# Values estimated by a neural network for known or invented materials (not first-principles results)

| Compound | Theory | Remark | ΦBn [eV] |
|---|---|---|---|
| ML WSSe (S side down) supported on Os (0001) | ML-r²SCAN+rVV10 with HSE06 band edges | this method failed a lab check | 0.65 |
| ML SnSe₂ supported on TiN (110) | ML-r²SCAN+rVV10 with HSE06 band edges | this method failed a lab check | 0.12 |
| ML WSSe (S side down) supported on Ag (110) | ML-r²SCAN+rVV10 with HSE06 band edges | this method failed a lab check | 0.29 |
| monolayer GaTe on ZrSiTe | ML-r²SCAN+rVV10 with HSE06 band edges | this method failed a lab check | 1.35 |
| ML ZrSe₃ supported on Zn (0001) | ML-r²SCAN+rVV10 with HSE06 band edges | this method failed a lab check | 0.41 |
| ML SnSe supported on 1T-TaS₂ | ML-r²SCAN+rVV10 with HSE06 band edges | this method failed a lab check | 1.49 |
| monolayer SnSe2 on TiN(100) | ML-r²SCAN+rVV10 with HSE06 band edges | this method failed a lab check | 0.01 |
| ML Sb₂Te₃ supported on MoSi₂ (110) | ML-r²SCAN+rVV10 with HSE06 band edges | this method failed a lab check | -0.24 |